Estimates, from a fitted model

Columns: ML-estimated E_g [electron-volts]; ML-estimated Debye temperature [K]; ML-estimated thermal conductivity κ [W/(m K)]
Rb6Ba9Zn2Te12S2 2.5 150 0.53
NaAg3Se2 0.9 170 0.356
Mn0.88Zn0.12O 3.6 490 4.31
Y3Sb4Au2.7Ni0.3 (I-43d) 0.36 250 1.51
Na0.94Cs0.06NbSe2 1.0 300 3.27
AgGa0.2In0.8S2 2.0 220 0.89
Rb5IO6 3.0 230 0.93
Cd7Ga2Hg2Se12 1.4 180 0.94
InN0.15P0.85 0.9 300 12.0
Bi0.46P1.54Se2.46S0.54 1.6 170 0.95
AlGaS3 3.4 330 2.13
Sn0.95Si0.05S 1.2 220 1.10
Ca3Ag16Ge2SeS14 1.6 190 0.282
La2P3H5O10 7.4 380 2.57
BaMn0.95Ni0.05F4 5.4 310 1.34
MgBeSi2As4 1.8 380 16.2
Li2.92Na0.08P 2.1 610 3.87
Pb0.9Ge0.1I2 2.2 100 0.452
Na2Si(AsS3)2 2.4 240 1.07
Ba3F3BiSe3 1.6 220 1.03
AgSc0.94Mg0.06O2 3.9 370 5.2
Ba0.9Ca0.1ZnSO 3.8 300 1.66
K0.16Rb1.84Gd4Cu4S9 2.0 260 1.05
Cs2Sn7Te18 0.66 130 0.485